# Approximate values from a learned model (not calculations)

ML-r2SCAN run on Ti₄In₆Mo₂N₉ (Pnma) finished: room-temperature resistivity = 46.0 micro-ohm cm
ML-r2SCAN run on MgS (P63/m), neutral Mg vacancy, Mg-rich finished: formation energy = 6.13 eV
ML-r2SCAN+U run on Ca₃Sc₄O₈ (C2/m) finished: predicted band gap = 0.00 eV
ML-r2SCAN run on Cu₂CdSnOS₃ (Cm), temperature: 300 finished: r2SCAN-BTE orientationally averaged lattice thermal conductivity at 300 K in the isotopically pure limit = 4.3 W/(m·K)